These calculated values have been blurred a little, so none is exact

We ran approximate HSE06 on a nearest-neighbor pair of F on the O site and a F_O substitution in Hf0.5Zr0.5O2 in hafnia's polar orthorhombic form, with Hf and Zr in alternate (001) planes and found that its binding energy (positive if they attract) (Fermi level at mid-gap) is 0.17 eV.

We ran approximate HSE06 on a vacant N site adjacent to a vacant Si site in orthorhombic Si2N2O (remark: v_N–v_Si can rearrange into a lower defect; v_N(+3) can rearrange into a lower defect; v_N can rearrange into a lower defect; a lower state of v_Si(+1) may be missing; v_Si can rearrange into a lower defect) and found that its binding energy with the Fermi level at the valence band's top is 1.09 eV.

We ran approximate HSE06 on the C_O-C_O complex in ferroelectric orthorhombic HfO2 (remark: a level of C_O–C_O may be missing) and found that its energy released by the reaction C_O(0) + C_O(+1) → C_O–C_O(+1) is 5.23 eV.

When the nearest-neighbour pair of one Al atom in place of a host Si atom and the P-on-Si substitution in 4H-SiC is calculated with approximate HSE06, the energy gain upon Al_Si(-1) + P_Si(+1) → Al_Si–P_Si(0) is 0.94 eV.

We ran approximate HSE06 on Zn occupying one Ga site in the first coordination shell of the N-on-O substitution in β-Ga2O3 and found that its pair binding energy (N_O(+4) + Zn_Ga(-1) → N_O–Zn_Ga(+3)) is 1.89 eV.

We ran approximate HSE06 on Ge at a site normally held by Si paired with one Mg atom in place of a host Si atom at nearest-neighbour distance in α-quartz SiO2 (remark: the host may rearrange around Mg_Si(0)) and found that its binding energy (positive if they attract) (between neutral defects) is -0.19 eV.

We ran approximate HSE06 on a complex of interstitial Li and C occupying one N site at nearest-neighbour separation in alpha-GaN and found that its binding energy (positive if they attract) (C_N(0) + Li_i(+1) → C_N–Li_i(+1)) is 0.01 eV.

We ran approximate HSE06 on carbon replacing a silicon atom next to an indium atom occupying a silicon site in c-Si and found that its binding energy in the neutral charge state is -0.04 eV.

When a nearest-neighbor pair of a Li_Zn substitution and an Al_Zn substitution in InGaZnO4 (space group P2/m) (an ordered alloy) is calculated with approximate HSE06, the reaction energy gain for Al_Zn(+1) + Li_Zn(-1) → Al_Zn–Li_Zn(0) is 0.09 eV.

When Al on Ti's site next to a vacancy of O in anatase TiO2 (space group I41/amd) is calculated with approximate HSE06, the binding energy of the pair in charge state +2 is 0.23 eV.

When an interstitial H atom paired with Si substituting for Al at nearest-neighbour distance in θ-Al2O3 is calculated with approximate HSE06, the neutral binding energy is 3.47 eV.

We ran approximate HSE06 on O substituting for F with the F vacancy as its nearest neighbour in fluorite CaF2 and found that its defect-pair binding energy for O_F(-1) + v_F(-1) → O_F–v_F(-2) is -0.72 eV.

When Sn replacing an In atom beside substitutional Se on the P sublattice in zinc-blende InP is calculated with approximate HSE06, the charge-conserving binding energy for Se_P(+1) + Sn_In(+1) + e⁻ → Se_P–Sn_In(+1) is 0.11 eV.

We ran approximate HSE06 on Ga on In's site next to Ti on In's site in c-In2O3 and found that its binding energy (positive if they attract) (Ga_In(+1) + Ti_In(+1) → Ga_In–Ti_In(+2)) is -0.04 eV.

When the 1NN complex of Y occupying one Al site with Li at a site normally held by Al in wurtzite AlN (space group P63mc) is calculated with approximate HSE06, the binding energy (positive if they attract) (Li_Al(-2) + Y_Al(0) → Li_Al–Y_Al(-2)) is 0.19 eV.

When Be on B's site next to a vacancy of As in zinc-blende BAs is calculated with approximate HSE06 (remark: Be_B–v_As(-1) can rearrange into a lower defect; Be_B–v_As can rearrange into a lower defect; v_As(0) can rearrange into a lower defect), the binding energy of the complex formed via Be_B(-1) + v_As(0) → Be_B–v_As(-1) is 1.25 eV.